Estimates, from a fitted model

# ML-estimated band gap [eV]; ML-estimated bulk modulus [GPa]; ML-estimated thermal conductivity κ [W/(m K)]; ML-estimated mean atomic volume [Å³/atom]; ML-estimated formation enthalpy [eV/atom]
KCu2BiO3: 2.0 38 0.95 16.89 -1.12
Pb0.83Cd0.17I2: 2.5 16 0.370 40.2 -0.60
CsAsPbO4: 3.9 28 1.06 19.43 -1.67
Mg2BePtO5: 2.9 170 6.3 9.82 -2.27
Mn5V3.6Cr0.4H22O26: 2.4 48 1.64 9.27 -1.54
CaBe1.6Cd0.4P2: 1.7 77 5.2 17.18 -0.78
BAsS4: 2.7 18 4.45 21.7 -0.30
Bi6.9Os0.1O5F11: 3.7 61 0.86 14.89 -2.06